ML-DFT (r2SCAN) gives CaGePtSi [R-3] a plasma frequency of 3.09 eV. ML-r2SCAN+rVV10 predicts that Ge2TeS6 [Cc] (temperature: 300) has a mean κ_lat at 300 K with no phonon–isotope scattering (r2SCAN phonon BTE) of 0.95 W m⁻¹ K⁻¹.